# Surrogate-model predictions

With ML-r2SCAN+rVV10, we obtain for KZr$_{2}$OTe$_{2}$ [Pmm2, No. 25] a bulk modulus of 46.1 GPa. Calculations on KCu(C$_{2}$O$_{4}$)F [P2$_{1}$/c, No. 14] with ML-r2SCAN+rVV10 yield a bulk modulus of 36.0 GPa. With ML-r2SCAN meta-GGA, we obtain for Ni$_{5}$GeAl$_{2}$ [Cmmm, No. 65] a bulk modulus of 192 GPa. Calculations on PbZn$_{2}$O$_{4}$ [P4$_{1}$22, No. 91] with ML-r2SCAN+rVV10 yield a bulk modulus of 153 GPa.